# Predictions of a model fitted to DFT

[ML-r²SCAN] VNi3/AlN(0001): γ_int = 2.54 J/m2
[ML-r²SCAN] VCoSi/H-terminated diamond(111): γ_int = 1.65 J/m2